# Machine-learning estimates for possibly hypothetical materials

sodium barium aluminum oxide NaBa₃AlO₆ (No. 167) by ML-r²SCAN => K0 85 GPa
lanthanum palladium sulfide LaPd₃S₄ (No. 223) by ML-r²SCAN => K0 111 GPa
Pb₇Bi₄Te₁₁S₂ (No. 164) by ML-r2SCAN+rVV10 => K0 37.4 GPa
YSiO2N (C2/c) by ML-r²SCAN => K0 140 GPa
Y₂AgBN (No. 74) by ML-r²SCAN => K0 113 GPa
intermetallic Sc₃Pt₄Al₄ (No. 71) by ML-r²SCAN => K0 140 GPa
tantalum carbide Ta₃C₂ (No. 71) by ML-r²SCAN => K0 271 GPa
OsSbS (No. 61) by ML-r2SCAN+rVV10 => K0 168 GPa
V₃B₇H₁₃I (No. 219) by ML-r2SCAN+U => K0 44.4 GPa
yttrium calcium oxide Y₂CaO₄ (No. 164) by ML-r²SCAN => K0 130 GPa
Na₃Zr₂ClO₆ (No. 8) by ML-r²SCAN => K0 72 GPa
PtSc3O7 (P-1) by ML-r²SCAN => K0 183 GPa
Cd3Cu2Ni3F21 (P63) by ML-r²SCAN => K0 57 GPa
B₄H₄BrCuN₂S (No. 2) by ML-r2SCAN+rVV10 => K0 19.5 GPa
Be(H₂PO₂)₂ (No. 51) by ML-r2SCAN+rVV10 => K0 22.8 GPa
Ba₈Na₂₄SrCd₃S₂₄ (No. 148) by ML-r2SCAN+rVV10 => K0 37.6 GPa
intermetallic PtAu₂Al₆ (No. 123) by ML-r²SCAN => K0 123 GPa
barium palladium oxide Ba₂PdO₂ (No. 164) by ML-r²SCAN => K0 67 GPa
La2Zn3InPd12 (P4/mmm) by ML-r²SCAN => K0 134 GPa
yttrium telluride Y₅Te₇ (No. 12) by ML-r²SCAN => K0 48.9 GPa
strontium platinum silver phosphide Sr₂PtAgP₂ (No. 187) by ML-r²SCAN => K0 76 GPa
intermetallic Ca₁₂Ag₄Pd₅Pt₅ (No. 65) by ML-r²SCAN => K0 62 GPa
manganese mercury oxide MnHgO₂ (No. 166) by ML-r²SCAN => K0 122 GPa
AuRh2Se4 (Fd-3m) by ML-r²SCAN => K0 101 GPa
CaMg₂Ti₄Sn₄O₁₆ (No. 65) by ML-r²SCAN => K0 110 GPa
intermetallic Y₂Sc₃Ni (No. 164) by ML-r²SCAN => K0 54 GPa
intermetallic CsNp₂Ni₄ (No. 10) by ML-r2SCAN+rVV10 => K0 36.7 GPa
W2TiZn2 (P4/mbm) by ML-r²SCAN => K0 193 GPa
barium actinium lutetium oxide Ba₈AcLuO₁₂ (No. 2) by ML-r2SCAN+rVV10 => K0 82 GPa
intermetallic Ca₃Cu₂Au₃ (No. 189) by ML-r²SCAN => K0 60 GPa
NdTeO₄ (No. 33) by ML-r²SCAN => K0 110 GPa
strontium magnesium oxide SrMg₂O₃ (No. 164) by ML-r²SCAN => K0 133 GPa